Estimated by a model fitted to DFT

estimated r2SCAN+rVV10 run on ErMg(100) grown on Zr(10-10) finished: work of separation = 2.54 J/m²
estimated r2SCAN+rVV10 run on MoC(10-10) grown on MoSi₂(101) finished: work of separation = 3.96 J/m²